However they are worded, all statements below give machine-learned estimates of the named method's results, not calculations or measurements. Some random noise has been added.

In surrogate HSE06, the defect-defect binding energy associated with the Nb-on-Ce substitution and one N atom in place of a host O atom side by side in fluorite CeO2 (remark: all defects neutral) is 2.5 eV.
According to surrogate HSE06, the incremental interstitial binding energy for an extra Mn atom between lattice sites attached to a complex of one vacancy and two As on adjoining lattice sites in germanium (remark: all defects neutral) equals 3.6 eV.
We report the surrogate HSE06 pairing energy (isolated neutral defects minus neutral pair, positive if bound) for Sr occupying one Ge site and substitutional O on the Si site on neighbouring sites in SiGe as 3.6 eV.
If you need the pair binding energy (energy of the isolated neutral defects minus that of the neutral pair) for a single P atom replacing O next to interstitial Al in HfO2 (P21/c), surrogate HSE06 gives 3.4 eV.
Surrogate HSE06 neutral-state binding energy for a single Zn vacancy in wurtzite ZnO after capturing B at an interstitial site: about 6.8 eV.
The surrogate HSE06 value of the neutral-pair binding energy for a single Sr atom replacing Be next to an interstitial Ti atom in BeO (P63mc) is about 0.51 eV.
